# Estimates from a network trained on simulations for real and hypothetical materials (not first-principles results)

We ran ML-PBE0 on orthorhombic Br4 Mg1 Sr1 (#36) (remark: without LO-TO splitting) and found that its highest optical phonon frequency at Γ is 265 cm⁻¹. When tetragonal As1 Ge1 Hg1 P1 (#139) is calculated with ML-r²SCAN (remark: without LO-TO splitting), the highest optical phonon frequency at Γ is 341 cm⁻¹. When monoclinic Be2 Mg1 Na1 P3 Sr1 (#4) is calculated with ML-r²SCAN+rVV10 (remark: without LO-TO splitting), the highest optical phonon frequency at Γ is 564 cm⁻¹. When orthorhombic caesium tetrachloroferrate(III) (#52) is calculated with ML-r²SCAN+U+rVV10 (remark: without LO-TO splitting), the highest optical phonon frequency at Γ is 393 cm⁻¹. When monoclinic ordered Ba0.5Ca0.5Li2Ta2O7 (#11) is calculated with ML-r²SCAN (remark: without LO-TO splitting), the highest optical phonon frequency at Γ is 900 cm⁻¹. We ran ML-r²SCAN on monoclinic ordered In1.5Ga3.5Sn (#10) (remark: without LO-TO splitting) and found that its highest optical phonon frequency at Γ is 207 cm⁻¹. When orthorhombic B6 Ba3 O18 Pb2 Ti2 (#41) is calculated with ML-PBEsol+U (remark: without LO-TO splitting), the highest optical phonon frequency at Γ is 1387 cm⁻¹. When triclinic Mn2 Na4 O7 P4 S7 (#2) is calculated with ML-r²SCAN+U (remark: without LO-TO splitting), the highest optical phonon frequency at Γ is 1133 cm⁻¹. We ran ML-r²SCAN on Ca3Ti2H12 (P1) (remark: without LO-TO splitting) and found that its highest optical phonon frequency at Γ is 1619 cm⁻¹. We ran ML-r²SCANh on hexagonal Hf1 Mg3 O5 (#194) (remark: without LO-TO splitting) and found that its highest optical phonon frequency at Γ is 801 cm⁻¹. When tetragonal Bi1 Ta3 (#130) is calculated with ML-r²SCAN (remark: without LO-TO splitting), the highest optical phonon frequency at Γ is 211 cm⁻¹. When orthorhombic Ag1 Na2 O2 Rb1 (#58) is calculated with ML-r²SCAN (remark: without LO-TO splitting), the highest optical phonon frequency at Γ is 542 cm⁻¹. We ran ML-r²SCAN on monoclinic Al4 Ge1 O8 (#12) (remark: without LO-TO splitting) and found that its highest optical phonon frequency at Γ is 907 cm⁻¹. When monoclinic Co3 In12 O30 Sn3 W1 (#4) is calculated with ML-r²SCAN (remark: without LO-TO splitting), the highest optical phonon frequency at Γ is 718 cm⁻¹. We ran ML-r²SCAN on orthorhombic N4 Sr1 Zn1 Zr2 (#61) (remark: without LO-TO splitting) and found that its highest optical phonon frequency at Γ is 750 cm⁻¹. When trigonal Br7 Se1 Y3 (#156) is calculated with ML-r²SCAN (remark: without LO-TO splitting), the highest optical phonon frequency at Γ is 240 cm⁻¹. We ran ML-r²SCAN+rVV10 on orthorhombic ordered Sn0.5Ge0.5N (#26) (remark: without LO-TO splitting) and found that its highest optical phonon frequency at Γ is 768 cm⁻¹. We ran ML-r²SCAN on triclinic Br6 C1 Cs7 N1 (#1) (remark: without LO-TO splitting) and found that its highest optical phonon frequency at Γ is 1110 cm⁻¹. When monoclinic Bi1 Ca2 Cr1 O6 (#11) is calculated with ML-r²SCAN+U (remark: without LO-TO splitting), the highest optical phonon frequency at Γ is 696 cm⁻¹. We ran ML-r²SCAN on tetragonal Mo1 O4 Sn2 (#135) (remark: without LO-TO splitting) and found that its highest optical phonon frequency at Γ is 648 cm⁻¹. We ran ML-r²SCAN+rVV10 on rhombohedral K2 Pt3 S6 Sn1 (#166) (remark: without LO-TO splitting) and found that its highest optical phonon frequency at Γ is 348 cm⁻¹. When cubic Bi2 Mg1 (#216) is calculated with ML-r²SCAN+rVV10 (remark: without LO-TO splitting), the highest optical phonon frequency at Γ is 200 cm⁻¹. When monoclinic Ag1 F3 Rb2 (#15) is calculated with ML-r²SCAN (remark: without LO-TO splitting), the highest optical phonon frequency at Γ is 363 cm⁻¹. We ran ML-r²SCAN+U+rVV10 on trigonal Mn3 O8 Sn1 (#143) (remark: without LO-TO splitting) and found that its highest optical phonon frequency at Γ is 750 cm⁻¹. We ran ML-r²SCAN on rhombohedral O2 Rb1 Sm1 (#166) (remark: without LO-TO splitting) and found that its highest optical phonon frequency at Γ is 456 cm⁻¹. We ran ML-r²SCANh on Pb2ThO4 (R-3m) (remark: without LO-TO splitting) and found that its highest optical phonon frequency at Γ is 605 cm⁻¹. When monoclinic Br6 Ga2 Zr1 (#6) is calculated with ML-r²SCAN+rVV10 (remark: without LO-TO splitting), the highest optical phonon frequency at Γ is 256 cm⁻¹. We ran ML-r²SCAN on Be2GeS4 (I-42m) (remark: without LO-TO splitting) and found that its highest optical phonon frequency at Γ is 567 cm⁻¹. When Co3Sn2Te2 (R-3m) is calculated with ML-r²SCAN (remark: without LO-TO splitting), the highest optical phonon frequency at Γ is 266 cm⁻¹. When BaSrGeS4 (P21/m) is calculated with ML-r²SCAN+rVV10 (remark: without LO-TO splitting), the highest optical phonon frequency at Γ is 425 cm⁻¹. We ran ML-r²SCAN on BaLaTlO4 (P21/c) (remark: without LO-TO splitting) and found that its highest optical phonon frequency at Γ is 572 cm⁻¹. We ran ML-r²SCAN on tetragonal Au2 Cu1 Ge1 Te4 (#82) (remark: without LO-TO splitting) and found that its highest optical phonon frequency at Γ is 200 cm⁻¹.